Estimated by a model fitted to DFT

surrogate HSE06 gives the complex formed by a Ti-for-Hf substitution and interstitial Li in HfZrO4 in Pc, no. 7 (ordered alloy structure) (remark: shallow levels aren't counted) a (0/+) CTL above the VBM of 3.42 eV.
estimated HSE06 predicts that Cl on P's site next to O on P's site in zinc-blende InP in F-43m (remark: shallow levels aren't counted) has a (0/+) CTL above the VBM of 1.33 eV.
ML-HSE06 predicts that Se on S's site next to interstitial Cl in 2H-WS2 in P63/mmc (remark: shallow levels aren't counted) has a (−/0) CTL above the VBM of 1.2 eV.
ML-predicted HSE06 predicts that B on C's site next to Fe on C's site in 4H-SiC in P63mc (remark: shallow levels aren't counted) has a (+/2+) CTL above the VBM of 0.22 eV.